Calculated results with some random noise added

Compound; System; Functional; Remark; Binding energy of the neutral pair [eV]
monoclinic HfO2; Ba on Hf's site next to Y on Hf's site; approximate HSE06; "Ba_Hf–Y_Hf(0) has rearranged away from the named sites; the host may rearrange around Ba_Hf–Y_Hf(0); the host may rearrange around Ba_Hf(0)"; 1.14